Surrogate-model predictions

* TiAl(101) on V2C(111) (ζ-Fe2N structure): estimated r²SCAN+rVV10 (remark: this method has passed no lab check, and failed one on pairs that react) work of separation 3.58 J m⁻²
* I-42d MgGeAs2(110) on Fm-3m SrCl2(111): estimated r²SCAN+rVV10 work of separation 0.38 J m⁻²
* SrIn2O4(100) [Pnma] deposited on AlAs(110) [F-43m]: estimated r²SCAN+rVV10 work of separation 1.75 J m⁻²
* Pmmn Cu3Al(001) on P63/mmc Nb2AlC(0001): estimated r²SCAN+rVV10 work of separation 4.17 J m⁻²
* VN(100) [Fm-3m] deposited on TmMg(100) [Pm-3m]: estimated r²SCAN+rVV10 work of separation 2.6 J m⁻²
* Nb5Se4(100) [I4/m] deposited on Pb(100) [Fm-3m]: estimated r²SCAN+rVV10 work of separation 0.36 J m⁻²
* Ta2Ni(211) [I4/mcm] deposited on InGaAs2(112) [P-4m2] [zincblende (110)]: estimated r²SCAN+rVV10 (remark: this method failed a lab check: work of separation) work of separation 2.71 J m⁻²
* CuAu(001) [P4/mmm] deposited on AlB2(10-11) [P6/mmm]: estimated r²SCAN+rVV10 work of separation 3.17 J m⁻²
* Fm-3m Pt(111) on I4/mcm CuAl2(211): estimated r²SCAN+rVV10 work of separation 4.57 J m⁻²
* Fm-3m Cu(111) on P-6m2 ZrTe(10-11): estimated r²SCAN+rVV10 work of separation 2.47 J m⁻²
* Ti6Ge5(010) [Ibam] deposited on HfB12(100) [Fm-3m]: estimated r²SCAN+rVV10 work of separation 3.44 J m⁻²
* NbIr(101) [P4/mmm] deposited on Zr2InN(0001) [P63/mmc]: estimated r²SCAN+rVV10 work of separation 4.67 J m⁻²